Estimates from a network trained on simulations for possibly hypothetical materials (not first-principles results).

In7AlP8 (F-43m), Al migration by the interstitial mechanism, charge: 3, path: the easiest / ML-r2SCAN+rVV10 on a learned potential's paths / barrier height for migration: 1.53 eV
Nb6Ga5 (P63/mmc), Nb migration by the vacancy mechanism, path: the easiest / ML-r2SCAN on a learned potential's paths / barrier height for migration: 1.71 eV
B₄AsP₃ (P-43m), B vacancy diffusion, path: the easiest / ML-HSE06 on a learned potential's paths / barrier height for migration: 3.45 eV
gamma-Ca₂GeO₄, Ca vacancy diffusion, ion charge: 2, path: the easiest / ML-r2SCAN on a learned potential's paths / barrier height for migration: 0.93 eV